Estimates, from a fitted model

Columns: ML-estimated melting point [K]; ML-estimated volume per atom [Å³ per atom]; ML-estimated thermal conductivity κ [W/(m K)]; ML-estimated heat of formation [eV/atom]
Mn₂TiS₄ 1416, 18.5, 1.6, -1.2
Ni₇Si₃ 1439, 11.0, 23, -0.47
RhTmO₃ 2044, 11.1, 4.7, -2.5
TaAgBr₆ 620, 30, 0.49, -0.9
AsH3 221, 14.8, 5.4, 0.13
PtCrAs 1332, 15.5, 3.7, -0.38
SiPtRh₂ 1705, 13.6, 21, -0.59
orthorhombic Ag₂La (#74) 1147, 24, 19, -0.27
PdSr₂ 974, 34, 11, -0.44
SnMn 1144, 18.7, 8, -0.09
Al2Ag 936, 16.9, 100, -0.06
Ni₃As₂Se₂ 1025, 16.0, 12, -0.35
BiTl₉S₆ 761, 28, 0.42, -0.35
Br₂C 336, 27, 2.7, 0.12
F₂ 78.0, 15.2, 2.3, -0.22
Dy₇S₆ClO₄ 1955, 18.9, 2.0, -3.0